Estimates for ideal, clean interfaces

ML-r2SCAN+rVV10 gives a film of NaInS2 (10-14) [R-3m] on CaF2 (110) [Fm-3m] a work of separation per unit area of 0.72 J m⁻².

ML-r2SCAN+rVV10 gives P42/mnm TiO2(110) on Pm-3m CsAu(110) a work of separation per unit area of 0.46 J m⁻².

ML-r2SCAN+rVV10 predicts that P-3m1 CaCd2As2(0001) on Fm-3m PbSe(111) has a work of separation per unit area of 0.63 J m⁻².

ML-r2SCAN+rVV10 predicts that a film of YIr2 (110) [Fd-3m] on HfSe3 (10-1) [P21/m] (remark: this method failed a lab check: work of separation) has a work of separation per unit area of 2.35 J m⁻².

ML-r2SCAN+rVV10 gives R-3m RbHoSe2(0001) on P63/mmc YSF(0001) a work of separation per unit area of 0.82 J m⁻².

ML-r2SCAN+rVV10 predicts that I4/mmm WSi2(101) on P-6m2 LiPd(10-11) has a work of separation per unit area of 2.86 J m⁻².

ML-r2SCAN+rVV10 gives Pm-3m LaPd3(100) on P4/mmm TiAl(110) a work of separation per unit area of 3.8 J m⁻².

ML-r2SCAN+rVV10 predicts that a film of PbSb2O6 (11-20) [P-31m] on Be2C (111) [Fm-3m] has a work of separation per unit area of 1.83 J m⁻².

ML-r2SCAN+rVV10 predicts that a film of YbIn (110) [Pm-3m] on ScNi2 (111) [Fd-3m] has a work of separation per unit area of 2.85 J m⁻².

ML-r2SCAN+rVV10 predicts that a film of TmAu (100) [Pm-3m] on Gd2BiO2 (001) [I4/mmm] has a work of separation per unit area of 2.71 J m⁻².

ML-r2SCAN+rVV10 predicts that a film of NiSi2 (111) [Fm-3m] on CaMoO4 (112) [I41/a] (remark: this method failed a lab check: work of separation) has a work of separation per unit area of 0.84 J m⁻².

ML-r2SCAN+rVV10 gives a Sr (111)/scheelite-structured CaWO4 (001) stack (remark: this method failed a lab check: a work of adhesion's change between two substrates) an interface separation energy of 1.09 J m⁻².

ML-r2SCAN+rVV10 predicts that a film of BaSrTi2O6 (100) [I4mm] [perovskite (110)] on CdZnTe2 (100) [P-4m2] [zincblende (110)] has a work of separation per unit area of 0.67 J m⁻².

ML-r2SCAN+rVV10 gives a film of RuO2 (101) [P42/mnm] on Ag2BaS2 (10-11) [P-3m1] (remark: this method failed a lab check: work of separation) a work of separation per unit area of 0.74 J m⁻².

ML-r2SCAN+rVV10 gives a film of TiAl (110) [P4/mmm] on Sc3InN (100) [Pm-3m] a work of separation per unit area of 2.36 J m⁻².

ML-r2SCAN+rVV10 predicts that Pnma Ru2Si(010) on Fm-3m SrSe(100) (remark: this method failed a lab check: work of separation) has a work of separation per unit area of 1.23 J m⁻².